Compound  Functional  Remark  DC dielectric constant
amorphous Bi94B6 oxide  ML-DFT (r2SCAN)  a learned potential made the glass  25.3
amorphous Mg50Si50 oxynitride with 6% N  ML-DFT (r2SCAN)  a learned potential made the glass  7.39
amorphous C43H31Si26 at 2.037 g/cm³  ML-DFT (r2SCAN)  a learned potential made the glass  6.77
amorphous Hf69B24Si7 oxynitride with 36% N  ML-DFT (r2SCAN)  a learned potential made the glass  17.5
Ga0.4Ge0.13Se0.36S0.11 glass  ML-DFT (r2SCAN)  a learned potential made the glass  14.3
Hf0.75Si0.13Al0.06Zr0.06O1.97 glass  ML-DFT (r2SCAN)  a learned potential made the glass  16.3
H-Si glass (48 at.% Si, balance H, mass density 2.260 g cm⁻³)  ML-DFT (r2SCAN)  a learned potential made the glass  12.1
Si0.69Y0.23Al0.08O1.845 glass  ML-DFT (r2SCAN)  a learned potential made the glass  6.86
silicon boron lanthanum oxynitride glass (B/(Si+B+La) = 0.17, La/(Si+B+La) = 0.15, N/(N+O) = 0.22)  ML-DFT (r2SCAN)  a learned potential made the glass  7.5
Ga0.51La0.31W0.12Si0.06O1.71 glass  ML-DFT (r2SCAN)  a learned potential made the glass  15.1
Sn0.58W0.23Ge0.19O2.23 glass  ML-DFT (r2SCAN)  a learned potential made the glass  12.3
glassy Ta0.55Ga0.3Hf0.15  ML-DFT (r2SCAN)  a learned potential made the glass  18.6
Ge0.52Si0.35Te0.13 glass  ML-DFT (r2SCAN)  a learned potential made the glass  19.4
titanium germanium boron oxynitride glass (Ge/(Ti+Ge+B) = 0.1, B/(Ti+Ge+B) = 0.07, N/(N+O) = 0.56)  ML-DFT (r2SCAN)  a learned potential made the glass  31.1
amorphous Al72Y28 oxide  ML-DFT (r2SCAN)  a learned potential made the glass  11.3
In0.05Ge0.18Si0.24Te0.53 glass  ML-DFT (r2SCAN)  a learned potential made the glass  15.9
Zr0.52Si0.48O2 glass  ML-DFT (r2SCAN)  a learned potential made the glass  11.2
Al0.52Si0.41Na0.07O1.635 glass  ML-DFT (r2SCAN)  a learned potential made the glass  6.10
amorphous Fe66Ti20La14 oxide  ML-DFT (r2SCAN)  a learned potential made the glass  19.9
Ga0.35Te0.63Se0.02 glass  ML-DFT (r2SCAN)  a learned potential made the glass  18.3
amorphous P84Ta16 oxynitride with 33% N  ML-DFT (r2SCAN)  a learned potential made the glass  7.5
Sc–Se glass (30 at.% Sc and 70 at.% Se)  ML-DFT (r2SCAN)  a learned potential made the glass  18.0
amorphous Si75Hf25 oxynitride with 35% N  ML-DFT (r2SCAN)  a learned potential made the glass  8.4
Ga0.35Sn0.34Si0.16Zn0.15O1.675 glass  ML-DFT (r2SCAN)  a learned potential made the glass  11.5